Estimates for ideal, clean interfaces

Crystal & Theory & Remark & Interfacial work of separation [J/m^2] \\
\hline
Fm-3m Pb(111) on Pm-3m MgAg(100) & ML-r2SCAN+rVV10 & - & 1.65 \\
Fm-3m Au(111) on R-3m BaTiF6(11-20) & ML-r2SCAN+rVV10 & this method failed a lab check: work of separation & 0.32 \\
MAX-phase Ti2GaN(0001)/fluorite CaF2(111) interface & ML-r2SCAN+rVV10 & this method failed a lab check: work of separation & 0.81 \\
rock-salt ThSe(100)/cubic TiIr3(100) interface & ML-r2SCAN+rVV10 & - & 3.45 \\
cubic YbHg(110)/L12 ThRh3(111) interface & ML-r2SCAN+rVV10 & - & 2.75 \\
Fd-3m SrPd2(100) on Fd-3m LaRu2(110) & ML-r2SCAN+rVV10 & - & 2.69 \\
orthorhombic CaTi2O4(001)/cubic HfN(100) interface & ML-r2SCAN+rVV10 & - & 1.79 \\
rock-salt LiI(111)/SnSe(010) (Cmcm) interface & ML-r2SCAN+rVV10 & - & 0.34 \\
orthorhombic Cu3Sn(100)/monoclinic Pd5B2(100) interface & ML-r2SCAN+rVV10 & - & 2.84 \\
trigonal SrMg2As2(0001)/orthorhombic Sb2S3(100) interface & ML-r2SCAN+rVV10 & - & 0.42 \\
P-3m1 Zr5Te6(10-10) on P63/mmc MoTe2(0001) & ML-r2SCAN+rVV10 & this method failed a lab check: work of separation & 0.24 \\
Fm-3m YN(100) on Pnnm FeAs2(001) & ML-r2SCAN+rVV10 & - & 1.31 \\
tetragonal BaO2(110)/tetragonal AgGaSe2(110) interface & ML-r2SCAN+rVV10 & - & 0.39 \\
fcc Pb(100)/orthorhombic CaTiO3(010) interface & ML-r2SCAN+rVV10 & this method failed a lab check: work of separation & 0.54 \\
Pm-3m Pd3Sn(110) on I4/mmm Gd2BiO2(101) & ML-r2SCAN+rVV10 & - & 1.9 \\
fcc Pd(100)/monoclinic Ni3Sn4(100) interface & ML-r2SCAN+rVV10 & - & 3.49 \\
orthorhombic ScSi(010)/monoclinic Ir4Si5(100) interface & ML-r2SCAN+rVV10 & - & 2.49 \\
L10 MnPt(110)/cubic CoSi2(111) interface & ML-r2SCAN+rVV10 & - & 3.42 \\
Cu(111) on BaO(001) (rock salt structure) & ML-r2SCAN+rVV10 & this method failed a lab check: a work of adhesion's change between two substrates & 0.85 \\
cubic Cs2SnCl6(111)/tetragonal RbN3(100) interface & ML-r2SCAN+rVV10 & - & 0.32 \\
hexagonal Cr2AlC(0001)/L12 HfIr3(111) interface & ML-r2SCAN+rVV10 & - & 6.3 \\
fcc Co(110)/cubic KMgF3(110) interface & ML-r2SCAN+rVV10 & this method failed a lab check: work of separation & 0.51 \\
cubic FeNi3(110)/tetragonal Ba3SiO5(001) interface & ML-r2SCAN+rVV10 & this method failed a lab check: work of separation & 1.25 \\
hexagonal PtSb(10-11)/tetragonal AgLaOS(001) interface & ML-r2SCAN+rVV10 & this method failed a lab check: work of separation & 1.58 \\
fcc Au(110)/tetragonal KrF2(101) interface & ML-r2SCAN+rVV10 & this method failed a lab check: work of separation & 1.51 \\
fcc Cu(111)/cubic TiPtSn(110) interface & ML-r2SCAN+rVV10 & this method failed a lab check: work of separation & 3 \\
fcc Au(100)/tetragonal Ni2B(211) interface & ML-r2SCAN+rVV10 & - & 3.05 \\
HfO2(210) (polar orthorhombic hafnia type)–Ti(0001) interface & ML-r2SCAN+rVV10 & this method failed a lab check: a work of adhesion's change between two substrates & 2.51 \\
tetragonal CuGaS2(110)/rhombohedral RbTmO2(10-14) interface & ML-r2SCAN+rVV10 & - & 0.76 \\
hexagonal CuAlO2(10-10)/chalcopyrite MgGeAs2(110) interface & ML-r2SCAN+rVV10 & - & 0.61 \\
rutile RuO2(101)/tetragonal Ta3B2(111) interface & ML-r2SCAN+rVV10 & - & 4.63 \\
Mg-terminated aluminium diboride-type MgB2(0001)–W(110) interface & ML-r2SCAN+rVV10 & this method has passed no lab check, and failed one on pairs that react & 3.17 \\